Estimated by a model fitted to DFT

cubic CaF2, phosphorus–niobium defect pair (P_F–Nb_Ca)
functional: surrogate DFT-HSE06
binding energy Eb for Nb_Ca⁻¹ + P_F⁻² ⇌ (Nb_Ca-P_F)⁻³ (positive = bound): 0.78 eV

zinc blende GaAs in F-43m, #216, sodium–boron defect pair (Na_Ga–B_Ga)
functional: ML-DFT-HSE06
binding energy Eb for B_Ga⁰ + Na_Ga⁻² ⇌ (B_Ga-Na_Ga)⁻² (positive = bound): 0.21 eV

InGaZnO4 in P2/m, Al on In's site next to Ga on Zn's site, an ordered alloy
functional: ML-predicted DFT-HSE06
binding energy Eb for Al_In⁰ + Ga_Zn⁺¹ ⇌ (Al_In-Ga_Zn)⁺¹ (positive = bound): 0.04 eV

4H-SiC in P63mc, N on C's site next to S on Si's site
functional: estimated DFT-HSE06
binding energy Eb for N_C⁺¹ + S_Si⁺¹ ⇌ (N_C-S_Si)⁺² (positive = bound): -0.06 eV

quartz-type GeO2, phosphorus–beryllium defect pair (P_Ge–Be_Ge)
functional: ML-estimated DFT-HSE06
binding energy Eb for EF at the CBM (positive = bound): 1.39 eV

α-Al2O3, hydrogen–lithium defect pair (H_i–Li_Al)
functional: ML-estimated DFT-HSE06
binding energy Eb for Li_Al⁰ + H_i⁺¹ ⇌ (Li_Al-H_i)⁺¹ (positive = bound): 1.12 eV

wurtzite AlN in P63mc, #186, cobalt–titanium defect pair (Co_i–Ti_Al)
functional: estimated DFT-HSE06
binding energy Eb for EF at the CBM (positive = bound): 0.67 eV

rutile SnO2 in P42/mnm, Ca on Sn's site next to Mg on Sn's site
functional: ML-estimated DFT-HSE06
binding energy Eb for neutral defects (positive = bound): 1.79 eV

anatase TiO2 in I41/amd, B on Ti's site next to a vacancy of O
functional: ML-predicted DFT-HSE06
binding energy Eb for EF at the CBM (positive = bound): 0.85 eV

diamond cubic Si in Fd-3m, #227, iron–chlorine defect pair (Fe_i–Cl_i)
functional: estimated DFT-HSE06
binding energy Eb for Cl_i⁰ + Fe_i⁰ ⇌ (Cl_i-Fe_i)⁰ (positive = bound): 0.7 eV

2H-WS2 in P63/mmc, #194, fluorine–molybdenum defect pair (F_i–Mo_W)
functional: surrogate DFT-HSE06
binding energy Eb for Mo_W⁰ + F_i⁻¹ ⇌ (Mo_W-F_i)⁻¹ (positive = bound): -0.07 eV

monoclinic HfO2, oxygen–indium defect pair (O_i–In_Hf)
functional: ML-DFT-HSE06
binding energy Eb for In_Hf⁻¹ + O_i⁺² ⇌ (In_Hf-O_i)⁺¹ (positive = bound): 0.93 eV

α-quartz SiO2, germanium–beryllium defect pair (Ge_Si–Be_Si)
functional: ML-predicted DFT-HSE06
binding energy Eb for Be_Si⁻² + Ge_Si⁰ ⇌ (Be_Si-Ge_Si)⁻² (positive = bound): 0.14 eV

cubic InP in F-43m, #216, vacancy–hafnium defect pair (V_P–Hf_In)
functional: ML-estimated DFT-HSE06
binding energy Eb for Hf_In⁺¹ + V_P⁻¹ ⇌ (Hf_In-V_P)⁰ (positive = bound): 0.44 eV

monoclinic Ga2O3, cobalt–selenium defect pair (Co_i–Se_O)
functional: ML-estimated DFT-HSE06
binding energy Eb for Se_O⁰ + Co_i⁺¹ ⇌ (Se_O-Co_i)⁺¹ (positive = bound): 0 eV

wurtzite GaN in P63mc, #186, sodium–gallium defect pair (Na_i–Ga_i)
functional: ML-DFT-HSE06
binding energy Eb for Ga_i⁺¹ + Na_i⁺¹ + 2 e⁻ ⇌ (Ga_i-Na_i)⁰ (positive = bound): 0.32 eV

hexagonal La2O3, chlorine–sulfur defect pair (Cl_i–S_O)
functional: estimated DFT-HSE06
binding energy Eb for neutral defects (positive = bound): 0.46 eV

beta-Si3N4, gallium–aluminum defect pair (Ga_Si–Al_Si)
functional: estimated DFT-HSE06
binding energy Eb for Al_Si⁰ + Ga_Si⁻¹ ⇌ (Al_Si-Ga_Si)⁻¹ (positive = bound): 0.2 eV

rhombohedral LaAlO3 in R-3c, #167, strontium–tin defect pair (Sr_Al–Sn_Al)
functional: estimated DFT-HSE06
binding energy Eb for Sn_Al⁺¹ + Sr_Al⁺¹ ⇌ (Sn_Al-Sr_Al)⁺² (positive = bound): -0.02 eV

C-type Sc2O3, carbon–zirconium defect pair (C_i–Zr_Sc)
functional: ML-predicted DFT-HSE06
binding energy Eb for Zr_Sc⁺¹ + C_i⁺¹ ⇌ (Zr_Sc-C_i)⁺² (positive = bound): -0.15 eV

zinc blende Si0.5Ge0.5 in F-43m, #216, platinum–potassium defect pair (Pt_Ge–K_Si), an ordered alloy
functional: estimated DFT-HSE06
binding energy Eb for EF at the VBM (positive = bound): 1.06 eV

C in Fd-3m, Cl on C's site next to interstitial C
functional: ML-predicted DFT-HSE06
binding energy Eb for Cl_C⁺¹ + C_i⁰ ⇌ (Cl_C-C_i)⁺¹ (positive = bound): 5.91 eV

sphalerite ZnSe, fluorine–indium defect pair (F_i–In_Zn)
functional: estimated DFT-HSE06
binding energy Eb for In_Zn⁺¹ + F_i⁻¹ ⇌ (In_Zn-F_i)⁰ (positive = bound): 0.55 eV

monoclinic ZrO2 in P21/c, As on O's site next to interstitial Cl
functional: ML-DFT-HSE06
binding energy Eb for As_O⁺³ + Cl_i⁺¹ ⇌ (As_O-Cl_i)⁺⁴ (positive = bound): 0.94 eV